Machine-learning estimates, not calculations

Task: estimate the estimated r²SCAN+rVV10 result for a film of P6_3/mmc MnSb(10-10) on Cmcm ScGe(111).
Answer: work of separation 1.56 J/m²

Task: estimate the estimated r²SCAN+rVV10 result for a film of P4_2/mnm MoO2(001) on Pnma Sr2Si(100) (remark: this method failed a lab check: work of separation).
Answer: work of separation 1.67 J/m²

Task: estimate the estimated r²SCAN+rVV10 result for a film of P3_221 SiO2(10-11) on Im-3 IrAs3(110).
Answer: work of separation 1.72 J/m²

Q: What does estimated r²SCAN+rVV10 give for a film of P6_3/mmc Be(0001) on P-62m Pd2Si(0001)?
A: The work of separation is 3.08 J/m².

Task: estimate the estimated r²SCAN+rVV10 result for a film of Pm-3m SrMg(111) on Fm-3m PaN(111).
Answer: work of separation 1.92 J/m²

Q: What does estimated r²SCAN+rVV10 give for Imm2 Cu2GeTe3(101) on Fm-3m Rb2TeCl6(111) (remark: this method failed a lab check: work of separation)?
A: The work of separation is 0.31 J/m².

Q: What does estimated r²SCAN+rVV10 give for the Al-terminated Nb2AlC(0001)–Rh(111) interface (remark: this method has passed no lab check, and failed one on pairs that react)?
A: The work of separation is 5.19 J/m².

Q: What does estimated r²SCAN+rVV10 give for a film of Ccce AuSn4(001) on P-3m1 SnSe2(0001) (remark: this method failed a lab check: work of separation)?
A: The work of separation is 0.49 J/m².

Q: What does estimated r²SCAN+rVV10 give for a film of Fd-3m LiZn(110) on Fm-3m TaC(100)?
A: The work of separation is 1.72 J/m².

Q: What does estimated r²SCAN+rVV10 give for P4132 Mo3Al2C(100) on R-3m LiPb(10-11)?
A: The work of separation is 2.28 J/m².

Q: What does estimated r²SCAN+rVV10 give for a film of Fm-3m NbC(100) on F-43m CdSe(110) (remark: this method failed a lab check: work of separation)?
A: The work of separation is 0.7 J/m².

Q: What does estimated r²SCAN+rVV10 give for a film of Pbcn FeAl3Si2(100) on Cmcm Hf3AlN(001)?
A: The work of separation is 2.79 J/m².

Q: What does estimated r²SCAN+rVV10 give for a film of I4_1/amd WB(001) on P4/nmm CaHI(001) (remark: this method failed a lab check: work of separation)?
A: The work of separation is 0.25 J/m².

Q: What does estimated r²SCAN+rVV10 give for I-42d AgGaSe2(103) on I-42d MgSiAs2(100)?
A: The work of separation is 1.03 J/m².

Task: estimate the estimated r²SCAN+rVV10 result for P-6m2 NbN(10-10) on F-43m ScPdSb(100) (remark: this method failed a lab check: work of separation).
Answer: work of separation 1.52 J/m²

Q: What does estimated r²SCAN+rVV10 give for a film of Pm-3n V3Si(100) on F-43m BeTe(110) (remark: this method failed a lab check: work of separation)?
A: The work of separation is 1.58 J/m².

Task: estimate the estimated r²SCAN+rVV10 result for a film of Pm-3m Cu3Au(100) on P-3m1 Sb2Te(0001).
Answer: work of separation 1.44 J/m²

Task: estimate the estimated r²SCAN+rVV10 result for a film of C2/m Ta2Te3(20-1) on Fd-3m HfMo2(100).
Answer: work of separation 1.83 J/m²

Q: What does estimated r²SCAN+rVV10 give for the N-terminated tungsten carbide-structured TaN(10−12)–Ta(110) interface (remark: this method has passed no lab check, and failed one on pairs that react)?
A: The work of separation is 4.52 J/m².

Task: estimate the estimated r²SCAN+rVV10 result for a film of Fm-3m Pd(111) on P4_2/mnm MgF2(100) (remark: this method failed a lab check: work of separation).
Answer: work of separation 0.46 J/m²

Task: estimate the estimated r²SCAN+rVV10 result for a film of P4_2/ncm AuI(001) on R-3m CuGaO2(01-12).
Answer: work of separation 0.34 J/m²

Task: estimate the estimated r²SCAN+rVV10 result for a film of Im-3m Na(111) on I4_1/amd LuPO4(100) (remark: this method failed a lab check: work of separation).
Answer: work of separation 0.71 J/m²

Q: What does estimated r²SCAN+rVV10 give for the BaF2(111)–Ir(001) interface (remark: this method failed a lab check: a work of adhesion's change between two substrates)?
A: The work of separation is 0.69 J/m².

Q: What does estimated r²SCAN+rVV10 give for a film of Pnma YScO3(110) on R-3c IrF3(01-12)?
A: The work of separation is 2.19 J/m².

Q: What does estimated r²SCAN+rVV10 give for a film of Fm-3m Pd(111) on C2/c SnNb2O6(100) (remark: this method failed a lab check: work of separation)?
A: The work of separation is 1.41 J/m².

Q: What does estimated r²SCAN+rVV10 give for the PtSi(011)–Al(001) interface (remark: this method has passed no lab check, and failed one on pairs that react)?
A: The work of separation is 2.19 J/m².

Task: estimate the estimated r²SCAN+rVV10 result for a film of Ia-3 Sc2O3(110) on P4_12_12 SiO2(100).
Answer: work of separation 2.64 J/m²

Task: estimate the estimated r²SCAN+rVV10 result for a film of Cmcm Sr2Ta2O7(010) on Pnma Sb2S3(100).
Answer: work of separation 0.43 J/m²

Q: What does estimated r²SCAN+rVV10 give for Fd-3m LaNi2(110) on Fd-3m Gd2Ti2O7(110) (remark: this method failed a lab check: work of separation)?
A: The work of separation is 1.78 J/m².

Task: estimate the estimated r²SCAN+rVV10 result for a film of P-6m2 TaN(11-20) on P6_3/mmc TlInS2(0001) (remark: this method failed a lab check: work of separation).
Answer: work of separation 0.97 J/m²

Q: What does estimated r²SCAN+rVV10 give for a film of Cmcm NiB(111) on P-3m1 Ag2F(01-11)?
A: The work of separation is 1.75 J/m².

Task: estimate the estimated r²SCAN+rVV10 result for P213 CoSi(100) on P-6m2 MoP(10-10).
Answer: work of separation 3.04 J/m²